Estimated by a model fitted to DFT

fcc Cu (100)/trigonal ThCu2P2 (0001) interface by estimated r2SCAN+rVV10 (remark: this method failed a lab check: work of separation) → work of separation 2.04 J/m²
rock-salt PaAs (100)/fluorite-type NiSi2 (110) interface by estimated r2SCAN+rVV10 → work of separation 1.91 J/m²
rhombohedral CuAlO2 (01-12)/cubic C (100) interface by estimated r2SCAN+rVV10 → work of separation 2.58 J/m²
monoclinic Nb6C5 (11-1)/β-Ta2N (10-10) interface by estimated r2SCAN+rVV10 → work of separation 4.35 J/m²